monolayer BiOI on CuZn(110); ML-r2SCAN+rVV10 with HSE06 band edges (remark: this method failed a lab check); electron barrier -0.32 eV